Estimates, from a fitted model

For each compound: ML-estimated shear modulus G [GPa]; ML-estimated hardness [GPa]; ML-estimated linear coefficient of thermal expansion [10⁻⁶/K]
N1 Sn1 Ti2 = 74 3.48 10.3
Ti₃Si₀.₃Ge₀.₇C₂ = 133 3.06 9.0
Ba2GeH2O5 = 26.6 3.61 13.3
Ag1 Al3 Ce4 = 24.4 3.08 13.4
LiCdF3 (Pm-3m) = 29.2 1.58 19.2
Si2P2O = 32.5 7.7 6.0
Hf2 La2 Te7 = 23.7 1.82 13.6
VCrCo = 82 6.3 10.0
Co4 F12 Li1 = 26.9 3.67 20.0
Al1 H5 Rb2 = 11.9 1.76 24.0
Fe0.67Ni0.33As = 77 7.3 13.5
Zr₀.₉₄Ga₀.₀₆ = 34.4 2.67 7.9
Al0.995Mn0.005HO2 (Pnma) = 118 11.0 8.4
I2O7 = 23.7 2.98 28.8
Al1 Ni1 Sn1 (Cmcm) = 53 6.1 12.8
Gd1 O2 Si2 = 60 8.2 10.1